According to ML-r²SCAN, tetragonal TiZnIn4SnRu3 (space group P4/mmm, tetragonal) has a Drude plasma energy (maximum over directions) of 3.66 eV.
At the ML-r²SCAN level, monoclinic InCrO4F (space group C2/m, monoclinic) shows a hydrostatic bulk modulus of 42 GPa.
According to ML-r²SCAN, orthorhombic Mg2Au5S (space group Pbam, orthorhombic) has a lightness (L*) of 81.6.
According to ML-r²SCAN, orthorhombic Zr6Zn5Si (space group Cmmm, orthorhombic) has a 650 nm reflectance of 55.0 %.
At the ML-r²SCAN level, orthorhombic Ti2CuN (space group Cmcm, orthorhombic) shows a Drude plasma energy (maximum over directions) of 3.56 eV.
At the ML-r²SCAN level, hexagonal Y3Pt2Cu3 (space group P-62m, hexagonal) shows an imaginary part of the interband dielectric function at 2 eV of 13.1.
According to ML-r2SCAN+U, tetragonal CaMg30CrO32 (space group P4/mmm, tetragonal) has a spacing between the uppermost valence band and the next one of like spin of 1.878 eV.
According to ML-r²SCAN, Sc3Te2AuIn3 (space group P-62m) has an elastic stiffness constant C11 of 114 GPa.